ML-r²SCAN predicts that SrNb2V2O11 (Cm, No. 8) has a bulk modulus of 85 GPa.
ML-r²SCAN+rVV10 gives zirconium strontium oxide glass (Sr/(Zr+Sr) = 0.26) (remark: a learned potential made the glass) a Young's modulus of 107 GPa.
ML-r²SCAN predicts that PdPtTi2(11-1) surface (P21/m, No. 11) has an adsorption energy of F by r2SCAN of -2.4 eV.
ML-r²SCAN+rVV10 predicts that cubic Al(110) deposited on trigonal BaZnO2(10-10) (remark: this method failed a lab check) has a work of separation of 2.0 J/m².
ML-r²SCAN gives a neutral Fe vacancy in Fe13Sn2 (P-1, No. 2) (under iron-rich conditions) a formation energy of 1.2 eV.
ML-r²SCAN predicts that Nb2Ni3Ge(20-21) surface (P63/mmc, No. 194) has a surface energy of 2.4 J/m2.
ML-r²SCAN gives V2Re3B30Os5Ru5(112) surface (P-4m2, No. 115) a work function of 5.0 eV.
ML-r²SCAN gives Sr5(PO4)3Cl (strontium chlorophosphate) (P63/m, No. 176) a mean electron effective mass of 0.5 m_e.
ML-r²SCAN predicts that a pair of B_Y and Y_B antisite defects in YFe5B2 (P4/mmm, No. 123) (charge: 0) has an energy to exchange two nearby atoms of 4.8 eV.
ML-r²SCAN predicts that Ba3Zr2TiP6O24(010) surface (C2/c, No. 15) has a surface energy of 0.8 J/m2.
ML-r²SCAN and PBEsol+U predicts that KNbO2F2 (Pbcm, No. 57) has a static dielectric constant of 18.
ML-r²SCAN+rVV10 with HSE06 band edges predicts that a hexagonal SrAg5(10-10) contact to trigonal SiO2(10-10) (remark: this method failed a lab check) has an electron barrier of 3.3 eV.